Mg$_3$HfZr$_2$N$_6$ (space group C2/m) by ML-r2SCAN → energy distance from the lowest conduction band to the next 1.20 eV
Mg$_2$HgZn$_2$Se$_5$ (space group Cmc2$_1$) by ML-r²SCAN+rVV10 shifted to the HSE06 gap → direct-transition absorption onset at α = 10 × 10⁴ cm⁻¹ 3.31 eV
Nb$_8$As$_4$CN (space group Pm$\bar{3}$m) by ML-r2SCAN → unscreened plasma energy (minimum over polarisation directions) 3.85 eV
Ba$_3$Mg$_2$Fe$_2$O$_{10}$ (100) surface (space group C2) by ML-r2SCAN → tensile surface stress τ averaged over in-plane directions 0.91 N/m